Properties predicted by machine learning for real and hypothetical materials (not first-principles results):

Within ML-DFT-r2SCAN, c-BN(001) covered by CaAg is found to have an interfacial energy σ of 3.29 J/m².
two-layer LuOCl was studied in ML-r2SCAN+rVV10 (remark: this method failed a lab check), where its W_sep equals 0.295 J/m².